Machine-learning estimates, not calculations

According to ML-estimated r2SCAN+rVV10, Fm-3m K2Te (111) with a Fm-3m ScSb (100) overlayer (remark: this method failed a lab check: work of separation) has a work of separation of 0.26 J/m².

At the ML-estimated r2SCAN+rVV10 level, R-3m CuRhO2 (01-12) with a P6_3/mmc Hf (10-11) overlayer (remark: this method failed a lab check: work of separation) shows a work of separation of 4.48 J/m².

At the ML-estimated r2SCAN+rVV10 level, P6_3/mmc Ti (10-10) with a P6_3/mmc Ho (0001) overlayer shows a work of separation of 3.24 J/m².

According to ML-estimated r2SCAN+rVV10, Fe(110) on Ca-ended CaSnO3(010) (orthorhombic perovskite structure) (remark: this method failed a lab check: a work of adhesion's change between two substrates) has a work of separation of 1.18 J/m².

According to ML-estimated r2SCAN+rVV10, I4/mmm Ba2HfS4 (001) with a P3_121 GeO2 (01-11) overlayer has a work of separation of 1.29 J/m².

According to ML-estimated r2SCAN+rVV10, R-3m RbHoSe2 (10-14) with a R-3 CaPtF6 (01-12) overlayer has a work of separation of 0.7 J/m².

According to ML-estimated r2SCAN+rVV10, R3m InSe (0001) with a Fm-3m PaAs (100) overlayer (remark: this method failed a lab check: work of separation) has a work of separation of 0.57 J/m².

According to ML-estimated r2SCAN+rVV10, Pm-3m NbIr3 (100) with an Im-3m K (100) overlayer has a work of separation of 1.62 J/m².

According to ML-estimated r2SCAN+rVV10, Fm-3m LiBr (110) with a Pm-3m Sc3InN (110) overlayer (remark: this method failed a lab check: work of separation) has a work of separation of 0.84 J/m².

According to ML-estimated r2SCAN+rVV10, P4/nmm WO3 (001) with a Fm-3m Ni (100) overlayer (remark: this method failed a lab check: work of separation) has a work of separation of 1.16 J/m².

According to ML-estimated r2SCAN+rVV10, Cmcm BaPd (010) with an I4/mcm Zr2Ni (211) overlayer has a work of separation of 1.76 J/m².

At the ML-estimated r2SCAN+rVV10 level, P4/nmm BiOF (001) with a Fm-3m Au (100) overlayer (remark: this method failed a lab check: work of separation) shows a work of separation of 0.58 J/m².